Machine-learning estimates, not calculations

Pa-3 PdSb2(111) on P-3m1 HfS2(0001) by ML-predicted r2SCAN+rVV10 (remark: this method failed a lab check: work of separation) → W_sep 0.82 J m-2
Ag₃Sn (100) with a Tc (10-11) overlayer by ML-predicted r2SCAN+rVV10 → W_sep 3.21 J m-2
Cs₂O (0001) with a Ti₃B₄ (001) overlayer by ML-predicted r2SCAN+rVV10 (remark: this method failed a lab check: work of separation) → W_sep 0.31 J m-2
SnTe (100) with a Ti₃B₄ (001) overlayer by ML-predicted r2SCAN+rVV10 (remark: this method failed a lab check: work of separation) → W_sep 2.13 J m-2
Ru (0001)/AlF₃ (11−20) (rhombohedral trifluoride type) interface by ML-predicted r2SCAN+rVV10 (remark: this method failed a lab check: a work of adhesion's change between two substrates) → W_sep 0.36 J m-2
Nb (110) with a TiSi (110) overlayer by ML-predicted r2SCAN+rVV10 → W_sep 3.6 J m-2
P63/mmc Nb4AlC3(0001) on Pnma NdScO3(100) by ML-predicted r2SCAN+rVV10 (remark: this method failed a lab check: work of separation) → W_sep 2.21 J m-2
YSF (0001) with an YPt₃ (100) overlayer by ML-predicted r2SCAN+rVV10 (remark: this method failed a lab check: work of separation) → W_sep 1.36 J m-2
Ir₂P (110) with a ZrRu (110) overlayer by ML-predicted r2SCAN+rVV10 → W_sep 4.52 J m-2
Nb (100) with a FeNi₃ (100) overlayer by ML-predicted r2SCAN+rVV10 → W_sep 4.62 J m-2
Pmmn Cu3Al(001) on Pnma BaCO3(001) by ML-predicted r2SCAN+rVV10 (remark: this method failed a lab check: work of separation) → W_sep 0.51 J m-2
Pnma Sr3SiO(010) on Fm-3m NaF(100) by ML-predicted r2SCAN+rVV10 → W_sep 0.5 J m-2